Estimated by a model fitted to DFT

estimated r2SCAN+rVV10 gives cubic ZrO2 (110) on rhombohedral RbDyO2 (10-14) a work of interfacial separation of 1.6 J m⁻².
estimated r2SCAN+rVV10 gives P4/nmm InBi(001) on P4/mmm TaRu(101) a work of interfacial separation of 2 J m⁻².
estimated r2SCAN+rVV10 gives P6/mmm HfB2(10-11) on Pmmn Cu3Al(100) a work of interfacial separation of 3.2 J m⁻².
estimated r2SCAN+rVV10 gives rutile RuO2 (101) on hexagonal Sr (10-10) a work of interfacial separation of 3.1 J m⁻².
estimated r2SCAN+rVV10 predicts that graphite-type C (0001) covered by Pt3Sn (111) (remark: this method failed its lab check) has a work of separation (WoS) of 0.4 J m⁻².
estimated r2SCAN+rVV10 predicts that CsCl-type YbIn (110) on tetragonal MgH2 (101) (remark: this method failed a lab check: work of separation) has a work of interfacial separation of 1 J m⁻².
estimated r2SCAN+rVV10 gives trigonal NiTe2 (0001) on 1:2 ordered perovskite Ba3MgNb2O9 (0001) (remark: this method failed a lab check: work of separation) a work of interfacial separation of 0.5 J m⁻².
estimated r2SCAN+rVV10 predicts that tetragonal FeNi (101) on cubic BN (100) (remark: this method failed a lab check: work of separation) has a work of interfacial separation of 3.6 J m⁻².
estimated r2SCAN+rVV10 predicts that L12 VRh3 (110) on cubic Li2Se (111) (remark: this method failed a lab check: work of separation) has a work of interfacial separation of 1.6 J m⁻².
estimated r2SCAN+rVV10 predicts that P63/mmc MoTe2(0001) on Cmce KO(111) has a work of interfacial separation of 0.3 J m⁻².
estimated r2SCAN+rVV10 gives hexagonal NbSe2 (0001) on hexagonal BaAgP (0001) (remark: this method failed a lab check: work of separation) a work of interfacial separation of 0.9 J m⁻².
estimated r2SCAN+rVV10 predicts that tetragonal CrO2 (110) on tetragonal AgInS2 (101) (remark: this method failed a lab check: work of separation) has a work of interfacial separation of 1.2 J m⁻².